Surrogate-model predictions

bulk 2H-MoS2, C_S-Zn_Mo complex by ML-predicted HSE06 → neutral binding energy 1.11 eV
monoclinic HfO2 [P21/c], single Hf interstitial and Cu at a site normally held by Hf on neighbouring sites by estimated HSE06 → energy lowering upon pairing, Cu_Hf(-3) + Hf_i(+3) → Cu_Hf–Hf_i(0) 3.98 eV